Properties predicted by machine learning for known or invented materials (not simulated directly)

* amorphous silicon zirconium lanthanum boron oxide (Si0.47Zr0.34La0.16B0.03O1.905): ML-r2SCAN (remark: a learned potential made the glass) static relative permittivity 12
* a-Si:H (22 at.% H, density 2.099 g/cm³): ML-r2SCAN (remark: a learned potential made the glass) static relative permittivity 13
* amorphous Si8S39Se53: ML-r2SCAN (remark: a learned potential made the glass) static relative permittivity 6.0
* amorphous aluminum boron hafnium oxide (Al0.83B0.13Hf0.04O1.52): ML-r2SCAN (remark: a learned potential made the glass) static relative permittivity 8
* a-Ge-Sb-Te-As (27 at.% Sb, 25 at.% Te and 21 at.% As, balance Ge): ML-r2SCAN (remark: a learned potential made the glass) static relative permittivity 32
* amorphous Zr36Ta35Hf18Si11 oxide: ML-r2SCAN (remark: a learned potential made the glass) static relative permittivity 18
* amorphous Al84Si8Ta8 oxide: ML-r2SCAN (remark: a learned potential made the glass) static relative permittivity 9
* amorphous Si41N50C9 at 2.445 g/cm³: ML-r2SCAN (remark: a learned potential made the glass) static relative permittivity 8
* a-AlLaON (25.8 at.% Al, 15.1 at.% La, 54.3 at.% O and 4.7 at.% N): ML-r2SCAN (remark: a learned potential made the glass) static relative permittivity 15
* amorphous Si31Ga27W21Zn21 oxide: ML-r2SCAN (remark: a learned potential made the glass) static relative permittivity 8
* amorphous tin gallium hafnium barium oxide (Sn0.34Ga0.28Hf0.2Ba0.18O1.68): ML-r2SCAN (remark: a learned potential made the glass) static relative permittivity 14
* a-Al-Co-C-B (28 at.% Co, 24 at.% C and 19 at.% B, balance Al, density 2.658 g/cm³): ML-r2SCAN (remark: a learned potential made the glass) static relative permittivity 16
* amorphous Zn48Ti22Ni16Al14 oxide: ML-r2SCAN (remark: a learned potential made the glass) static relative permittivity 15
* amorphous bismuth lead oxide (Bi0.75Pb0.25O1.375): ML-r2SCAN (remark: a learned potential made the glass) static relative permittivity 23
* a-Si0.518C0.12N0.361:H (17 at.% H, density 2.764 g/cm³): ML-r2SCAN (remark: a learned potential made the glass) static relative permittivity 10
* amorphous Hf85Al15 oxide: ML-r2SCAN (remark: a learned potential made the glass) static relative permittivity 18
* amorphous Cu53Si47 oxynitride with 54% N: ML-r2SCAN (remark: a learned potential made the glass) static relative permittivity 10
* amorphous Hf86Al14 oxynitride with 43% N: ML-r2SCAN (remark: a learned potential made the glass) static relative permittivity 22
* amorphous Si66B18Na16 oxide: ML-r2SCAN (remark: a learned potential made the glass) static relative permittivity 4.6
* amorphous gallium indium zinc tin oxide (Ga0.32In0.31Zn0.23Sn0.14O1.455): ML-r2SCAN (remark: a learned potential made the glass) static relative permittivity 14
* amorphous Zr58Nb23Ni19 oxynitride with 34% N: ML-r2SCAN (remark: a learned potential made the glass) static relative permittivity 27
* a-Se-Ge-Co (34 at.% Ge and 14 at.% Co, balance Se): ML-r2SCAN (remark: a learned potential made the glass) static relative permittivity 15
* a-B-Al-O (cation ratio B:Al = 67:33): ML-r2SCAN (remark: a learned potential made the glass) static relative permittivity 4.7
* amorphous Mg73Nb21B6 oxide: ML-r2SCAN (remark: a learned potential made the glass) static relative permittivity 14